Machine-learning estimates for possibly hypothetical materials (not calculations)

Q: What does ML-HSE06 hybrid DFT give for NH4SmHP3S10 (P-1) (remark: 4f levels left out)?
A: The estimated least direct gap is 3.57 eV.

Q: What does ML-r2SCAN meta-GGA give for K2PdTe3O12 (R-3m)?
A: The estimated least direct gap is 1.79 eV.

Task: estimate the ML-HSE06 hybrid DFT result for KAgBaSiO4 (I-4).
Answer: estimated least direct gap 4.07 eV

Task: estimate the ML-HSE06 hybrid DFT result for ordered Na0.4Li0.6AsN2 (I41/amd).
Answer: estimated least direct gap 3.63 eV